Formula  Functional  Remark  Metal gate effective work function [eV]
Cr3Ti on amorphous ZrO2  ML-r²SCAN  a learned potential made the glass; this method failed a lab check  3.93
Ni3Ru on top of a-HfO2, interfacial oxygen 4.5 nm⁻²  ML-r²SCAN  a learned potential made the glass; this method failed a lab check  5.07
largely disordered Y3Mo on amorphous HfO2 with 4.5 O/nm² between them  ML-r²SCAN  a learned potential made the glass; this method failed a lab check  3.35
crystalline Nb3WC4 on top of a-HfSiO4, interfacial oxygen 7 nm⁻²  ML-r²SCAN  a learned potential made the glass; this method failed a lab check  4.65
Al3La on top of a-HfO2, interfacial oxygen 4.5 nm⁻²  ML-r²SCAN  a learned potential made the glass; this method failed a lab check  3.43
crystalline TaW on top of a-ZrO2  ML-r²SCAN  a learned potential made the glass; this method failed a lab check  3.79
Pt3Ru on top of a-HfO2  ML-r²SCAN  a learned potential made the glass; this method failed a lab check  4.97
Mg on top of a-Al2O3, interfacial oxygen 7 nm⁻²  ML-r²SCAN  a learned potential made the glass; this method failed a lab check  3.21
crystalline HfZrC2 on top of a-Al2O3, interfacial oxygen 7 nm⁻²  ML-r²SCAN  a learned potential made the glass; this method failed a lab check  4.13
largely disordered BeRe on top of a-Al2O3  ML-r²SCAN  a learned potential made the glass; this method failed a lab check  4.23
crystalline Sr on top of a-Al2O3  ML-r²SCAN  a learned potential made the glass; this method failed a lab check  3.21
crystalline TiC on top of a-HfSiO4  ML-r²SCAN  a learned potential made the glass; this method failed a lab check  5.04
W3Nb on top of a-HfSiO4  ML-r²SCAN  a learned potential made the glass; this method failed a lab check  4.14
W3Os on amorphous Al2O3 with 4.5 O/nm² between them  ML-r²SCAN  a learned potential made the glass; this method failed a lab check  4.66
W3Sc on top of a-ZrO2, interfacial oxygen 4.5 nm⁻²  ML-r²SCAN  a learned potential made the glass; this method failed a lab check  3.71
FeMo on top of a-ZrO2, interfacial oxygen 2 nm⁻²  ML-r²SCAN  a learned potential made the glass; this method failed a lab check  4.20
Si3Zr on top of a-Al2O3, interfacial oxygen 4.5 nm⁻²  ML-r²SCAN  a learned potential made the glass; this method failed a lab check  4.01
Be3Ta on top of a-Al2O3, interfacial oxygen 7 nm⁻²  ML-r²SCAN  a learned potential made the glass; this method failed a lab check  3.91
Re3Ru on top of a-ZrO2  ML-r²SCAN  a learned potential made the glass; this method failed a lab check  4.32
Ca3Au on amorphous HfO2  ML-r²SCAN  a learned potential made the glass; this method failed a lab check  3.26
AlTc on amorphous HfO2  ML-r²SCAN  a learned potential made the glass; this method failed a lab check  3.76
PtTa on amorphous Al2O3  ML-r²SCAN  a learned potential made the glass; this method failed a lab check  4.31
largely disordered Lu on amorphous ZrO2 with 2 O/nm² between them  ML-r²SCAN  a learned potential made the glass; this method failed a lab check  3.48
crystalline BaMoC2 on top of a-ZrO2, interfacial oxygen 2 nm⁻²  ML-r²SCAN  a learned potential made the glass; this method failed a lab check  3.57
crystalline V3Hf on amorphous Al2O3  ML-r²SCAN  a learned potential made the glass; this method failed a lab check  3.57
largely disordered Zr3Rh on amorphous ZrO2  ML-r²SCAN  a learned potential made the glass; this method failed a lab check  3.61
Pt3Zn on amorphous ZrO2  ML-r²SCAN  a learned potential made the glass; this method failed a lab check  4.81
CdZn on top of a-ZrO2  ML-r²SCAN  a learned potential made the glass; this method failed a lab check  3.85
crystalline Ir3Ni on top of a-Al2O3, interfacial oxygen 7 nm⁻²  ML-r²SCAN  a learned potential made the glass; this method failed a lab check  6.37
crystalline Cu3Pd on top of a-ZrO2  ML-r²SCAN  a learned potential made the glass; this method failed a lab check  4.48
crystalline Mo3AlN4 on top of a-ZrO2, interfacial oxygen 7 nm⁻²  ML-r²SCAN  a learned potential made the glass; this method failed a lab check  4.87
Sn3Sc on amorphous HfO2  ML-r²SCAN  a learned potential made the glass; this method failed a lab check  3.64